Within ML-r2SCAN with hybrid band edges, InAs covered by a-Ga2O3 (remark: a learned potential made the glass; this method failed a lab check) is found to have an electron barrier height of 1.23 eV.
Within ML-r2SCAN with hybrid band edges, amorphous Y0.7Hf0.3O1.65 on GaN (remark: a learned potential made the glass; this method failed a lab check) is found to have an electron barrier height of 1.56 eV.
Ga2AsSb covered by a-Tm2O3 was studied in ML-r2SCAN with hybrid band edges (remark: a learned potential made the glass; this method failed a lab check; 4f levels left out), where its electron barrier height equals 2.30 eV.
Within ML-r2SCAN with hybrid band edges, 4H-SiC covered by a-Al0.5Hf0.5O1.27N0.32 (remark: a learned potential made the glass; this method failed a lab check) is found to have an electron barrier height of 0.65 eV.
4H-SiC covered by a-Ge0.5Nb0.5O1.93N0.21 was studied in ML-r2SCAN with hybrid band edges (remark: a learned potential made the glass; this method failed a lab check), where its electron barrier height equals 0.12 eV.
amorphous Lu0.9Be0.1O1.45 on GaN was studied in ML-r2SCAN with hybrid band edges (remark: a learned potential made the glass; this method failed a lab check), where its electron barrier height equals 1.41 eV.
Within ML-r2SCAN with hybrid band edges, GaN covered by a-Ge0.8Hf0.2O2 (remark: a learned potential made the glass; this method failed a lab check) is found to have an electron barrier height of 1.23 eV.
GaN covered by a-Ti0.9Ca0.1O1.9 was studied in ML-r2SCAN with hybrid band edges (remark: a learned potential made the glass; this method failed a lab check), where its electron barrier height equals 0.72 eV.
Within ML-r2SCAN with hybrid band edges, amorphous Nb0.6Si0.4O2.3 on 4H-SiC (remark: a learned potential made the glass; this method failed a lab check) is found to have an electron barrier height of 0.26 eV.
Ge covered by a-Ta0.9Be0.1O2.01N0.22 was studied in ML-r2SCAN with hybrid band edges (remark: a learned potential made the glass; this method failed a lab check), where its electron barrier height equals 1.46 eV.
amorphous Nb1O1.52N0.65 on GaAs was studied in ML-r2SCAN with hybrid band edges (remark: a learned potential made the glass; this method failed a lab check), where its electron barrier height equals 0.18 eV.
Within ML-r2SCAN with hybrid band edges, 4H-SiC covered by a-Si0.7Y0.3O1.59N0.18 (remark: a learned potential made the glass; this method failed a lab check) is found to have an electron barrier height of 2.02 eV.